Rough figures, taken from calculations and perturbed at random

Crystal & Symmetry & Case & Theory & Remark & Result \\
\hline
Si3N4 & P63/m, No. 176 & Li_i migration, β-phase, singly positive & approximate DFT-r2SCAN & - & migration energy (Em) parallel to [0 0 1] 0.4 eV \\
CdTe & F-43m & P migration by the interstitial mechanism, zinc-blende, charge -1 & approximate DFT-r2SCAN & In r2SCAN, at the highest saddle, a mostly filled level lies 0.28 eV above the host's conduction edge, so with that method's gap the defect may not hold this charge there & Em (3D) 0.21 eV \\
Cu & Fm-3m & F migration by the interstitial mechanism, fcc & approximate DFT-r2SCAN & - & Em (3D) 0.23 eV \\
Ga2O3 & C2/m, No. 12 & Ar_i migration, β-phase, net charge 0 & approximate DFT-HSE06 & - & migration energy (Em) parallel to [0 1 0] 0.39 eV \\
TiO2 & I41/amd, No. 141 & K_i migration, anatase, singly positive & approximate DFT-HSE06 & - & Em (3D) 0.29 eV \\
GaAs & F-43m, No. 216 & B_i migration, zinc-blende, singly negative & approximate DFT-r2SCAN & - & Em (3D) 0.82 eV \\
TiN & Fm-3m, No. 225 & V_Ti-mediated Nb_Ti diffusion, rock-salt & approximate DFT-r2SCAN & - & Em (3D) 4.54 eV \\
SnO2 & P42/mnm, No. 136 & Ge_i migration, rutile, net charge +4 & approximate DFT-r2SCAN & - & migration energy (Em) parallel to [0 0 1] 0.75 eV \\
In2O3 & Ia-3 & Ge migration by the interstitial mechanism, bixbyite, charge +4 & approximate DFT-HSE06 & r2SCAN's barrier changed by -0.67 eV from the smaller supercell to the larger, so it may not be converged in the cell's size & Em (3D) 1.46 eV \\
MoS2 & P63/mmc, No. 194 & Cl_i migration, bulk 2H, singly negative & approximate DFT-r2SCAN & r2SCAN's barrier changed by -0.26 eV from the smaller supercell to the larger, so it may not be converged in the cell's size & migration barrier in the (0 0 1) plane 0.79 eV \\
GaN & P63mc, No. 186 & Zn_i migration, wurtzite, doubly positive & approximate DFT-r2SCAN & - & migration barrier in the (0 0 1) plane 0.7 eV \\
Si2N2O & Cmc21, No. 36 & In_i migration, orthorhombic, singly positive & approximate DFT-r2SCAN & - & migration energy (Em) parallel to [0 0 1] 0.55 eV \\
LaAlO3 & R-3c & Ti migration by the interstitial mechanism, rhombohedral, charge +4 & approximate DFT-r2SCAN & In r2SCAN a form with the displaced host atom further from the guest, or the host further rearranged, lies up to 0.3 eV below the lowest compact form & Em (3D) 2.31 eV \\
InGaZnO4 & P2/m, No. 10 & Sb_i migration, ordered crystalline, net charge +5 & approximate DFT-r2SCAN & In r2SCAN a form with the displaced host atom further from the guest, or the host further rearranged, lies up to 0.8 eV below the lowest compact form; The lowest form's or the saddle's largest moves, in the smaller cell and then in HSE06, add up to over 0.8 Å, so HSE06's value is less sure & migration energy (Em) parallel to [0 1 0] 2.74 eV \\
BeO & P63mc, No. 186 & Fe_i migration, wurtzite, net charge 0, unpaired electrons: 2 & approximate DFT-r2SCAN & - & migration barrier in the (0 0 1) plane 0.33 eV \\
InP & F-43m & As migration by the vacancy mechanism, zinc-blende, on P's site, paired with a vacancy of P, charge -1 & approximate DFT-HSE06 & - & Em (3D) 2.64 eV \\